Source of all values: a machine-learned model estimating the named method's output, not calculations or measurements. Some random noise has been added.

In the estimated HSE06 hybrid DFT description of a substitutional N impurity at the Te site neighboring a substitutional Cu impurity at the Cd site in CdTe, the binding energy of the complex (neutral pair from neutral constituents, > 0 is attractive) is -0.3 eV.
What does estimated HSE06 hybrid DFT give for the association energy for neutral defects (energy cost of separating the pair) of a Sb_{Mg}-V_{Mg} pair in magnesia (MgO)? 5.34 eV.
The short answer is that the estimated HSE06 hybrid DFT binding energy (positive if they attract) (between neutral defects) for Fe on Hf's site next to interstitial Hf in HfZrO4 (Pc, an ordered alloy) is about 8.4 eV.
The entry for Co at an interstitial site complexed with Au at an interstitial site in 3C-SiC records the estimated HSE06 hybrid DFT complex binding energy (neutral pair from neutral constituents, positive if bound) as 1.9 eV.
With exchange and correlation described by estimated HSE06 hybrid DFT, the binding energy E_b (energy released on pairing) for neutral pair from neutral constituents for the titanium–vacancy complex (Tiᵢ–V(O)) in InGaZnO₄ (P2/m, an ordered alloy) is 1.3 eV.
The complex binding energy (energy cost of separating the pair) for neutral pair from neutral constituents that estimated HSE06 hybrid DFT assigns to the vacancy–Te complex (Vac_O–Te_O) in o-hafnium oxide (Pca2₁) is 1.5 eV.
The short answer is that the estimated HSE06 hybrid DFT binding energy of the complex (positive if bound) for neutral defects for Ta on Ti's site next to interstitial Zr in anatase TiO2 (I41/amd) is -0.21 eV.
Result for the lithium-copper pair (Liᵢ–Cu_{Si}) in 4H-SiC, estimated HSE06 hybrid DFT level, complex binding energy (neutral defects, > 0 is attractive): 3.4 eV.
